## amorphous Al79Ta21 oxynitride with 17% N
ML-r2SCAN+rVV10 results
remark: a learned potential made the glass
Young's modulus: 158 GPa

## glassy tellurium zinc sodium oxide (Te0.53Zn0.29Na0.18O1.44)
ML-r2SCAN+rVV10 results
remark: a learned potential made the glass
density: 5.22 g/cm³

## La3MoS6(010) [Pnnm], from the bulk band edges
ML-DFT-r2SCAN results
ionization potential: 4.82 eV

## C5H9NOS [P2/m]
ML-r2SCAN+rVV10 results
electron effective mass: 3.3 m_e